Estimated by a model fitted to DFT

The In-vacancy pair (In_Hf–Va_Hf) in baddeleyite-type HfO2 was studied in surrogate HSE06, where its E_bind (isolated defects minus complex) for In_Hf^0 + Va_Hf^+ -> (In_Hf–Va_Hf)^+ equals 0.71 eV.